Approximate values from a learned model for materials that may not exist

Formula; Symmetry; Case; Theory; Defect formation energy without geometry optimisation [eV]
GeNa8Sb4; Fd-3m, cubic; neutral Vac_Na, Na-rich; ML-r2SCAN+rVV10; 1.6
MgO3Si; C2/c, monoclinic; neutral Vac_O, O-rich; ML-r²SCAN; 7
In8Pd2Sc5Y5; P-4m2, tetragonal; neutral Vac_Y, Y-rich; ML-r²SCAN; 2.5
Bi2HfP2Zr3; P3m1, trigonal; neutral Vac_P, P-rich; ML-r²SCAN; 4.3
Sn2SrZr2; I4/mmm, tetragonal; neutral Vac_Zr, Zr-rich; ML-r²SCAN; 2.1
La2Y2In3AsPt; Cm; neutral As vacancy, As-rich; ML-r²SCAN; 3.8
NbPRb; Pnma, orthorhombic; neutral Vac_Nb, Nb-rich; ML-r²SCAN; 2.9
B5C36N5; P1; neutral B vacancy, B-rich; ML-r²SCAN; 7
GeMnZr2; P4/mmm, tetragonal; neutral Vac_Zr, Zr-rich; ML-r²SCAN; 2.5
La2Au6Ge3; P-62m; neutral Au vacancy, Au-rich; ML-r²SCAN; 0.8
ZnZr2; P6_3/mmc, hexagonal; neutral Vac_Zr, Zr-rich; ML-r²SCAN; 2.5
Y5ScS6; C2/m; neutral S vacancy, S-rich; ML-r²SCAN; 4.4
AlCHf2; P6_3/mmc, hexagonal; neutral Vac_C, C-rich; ML-r²SCAN; 3.7
CuGeMn2Sn; Pmma, orthorhombic; neutral Vac_Ge, Ge-rich; ML-r²SCAN; 1.8
AuLiPmTb; P4mm, tetragonal; neutral Vac_Li, Li-rich; ML-r²SCAN; 0.9
Sc6AsS4; Cmcm; neutral As vacancy, As-rich; ML-r²SCAN; 3.8
Sc8S9; R-3m; neutral S vacancy, S-rich; ML-r2SCAN+rVV10; 4.6
GeO4Sn; P1, triclinic; neutral Vac_O, O-rich; ML-r²SCAN; 4.4
FLi3O4; I-43m, cubic; neutral Vac_O, O-rich; ML-r²SCAN; 1.2
In2O6TiZn; R3, rhombohedral; neutral Vac_In, In-rich; ML-r²SCAN; 10
ZrNi5; P6/mmm; neutral Zr vacancy, Zr-rich; ML-r²SCAN; 5.0
K2ZnSe2; Ibam; neutral Se vacancy, Se-rich; ML-r2SCAN+rVV10; 4.0
AlRhRuSc; Pmmm, orthorhombic; neutral Vac_Ru, Ru-rich; ML-r²SCAN; 1.8
B3FeNi10; Fm-3m, cubic; neutral Vac_Fe, Fe-rich; ML-r²SCAN; 1.9
AsK2O6Sb; P-1, triclinic; neutral Vac_K, K-rich; ML-r²SCAN; 6
YIn2Cu5Pd3Au2; P4/mmm; neutral Y vacancy, Y-rich; ML-r²SCAN; 3.6
N2SnSr; I-42d, tetragonal; neutral Vac_N, N-rich; ML-r²SCAN; 1.6
La5N6Sr; C2/m, monoclinic; neutral Vac_N, N-rich; ML-r²SCAN; 0.9
Rh2Sn2Sr; I4/mmm, tetragonal; neutral Vac_Rh, Rh-rich; ML-r²SCAN; 1.6
B4Co; Pnnm, orthorhombic; neutral Vac_B, B-rich; ML-r²SCAN; 1.0
LaCuAg; P-62m; neutral Ag vacancy, Ag-rich; ML-r²SCAN; 0.9
B2Ba2F14Si; C2/m, monoclinic; neutral Vac_F, F-rich; ML-r²SCAN; 6